Machine-learning estimates, not calculations

bulk 2H-MoS2, nearest-neighbour configuration of a single Ni interstitial and F at a site normally held by S
functional: ML-predicted HSE06
reaction energy gain for F_S(0) + Ni_i(0) → F_S–Ni_i(0): 0.49 eV

alpha-GaN, 1NN complex of the Br-on-N substitution with the Mg_Ga substitutional defect
functional: ML-predicted HSE06
binding energy evaluated at the valence band's top: 1.21 eV

ZnTe in F-43m, nearest-neighbor pair of a Cl atom at an interstitial site and substitutional F on the Te sublattice
functional: ML-predicted HSE06
fixed-charge binding energy for F_Te(+1) + Cl_i(+1) → F_Te–Cl_i(+2): 0.38 eV

zinc-blende InP in F-43m, interstitial Mn and interstitial Fe side by side
functional: estimated HSE06
binding energy of the neutral pair: 0.4 eV

bixbyite Y2O3, complex of Mo replacing an Y atom and a V_Y vacancy
functional: ML-predicted HSE06
binding energy (positive if they attract) (Mo_Y(+1) + v_Y(-3) → Mo_Y–v_Y(-2)): 1.14 eV

α-Al2O3, complex of Ga replacing an Al atom and Sn replacing an Al atom
functional: ML-HSE06
binding energy with pair and constituents neutral: 0.03 eV

β-Si3N4 in P63/m, Nb at a Si site paired with a H atom at an interstitial site
functional: ML-estimated HSE06
pair binding energy for a Fermi level at the conduction band's bottom: 0.31 eV

diamond cubic Si, copper atom at an interstitial site beside magnesium on the silicon site
functional: estimated HSE06
defect-pair binding energy for Mg_Si(-2) + Cu_i(+1) → Mg_Si–Cu_i(-1): 1.28 eV

anatase TiO2, Si on O's site next to Sr on Ti's site
functional: surrogate HSE06
fixed-charge binding energy for Si_O(+1) + Sr_Ti(-2) → Si_O–Sr_Ti(-1): 0.73 eV

diamond, Ag_C substitution next to interstitial C
functional: ML-estimated HSE06
binding energy of the +1 complex: 6.19 eV

hafnon, HfSiO4, As on Si's site next to Fe on Si's site
functional: estimated HSE06
binding energy (positive if they attract) (between neutral defects): 3.98 eV

Hf0.5Zr0.5O2 in hafnia's polar orthorhombic form, with Hf and Zr in alternate (001) planes, S in place of one O atom paired with an Y_Zr substitution
functional: ML-estimated HSE06
complex binding energy for total charge -3: 0.06 eV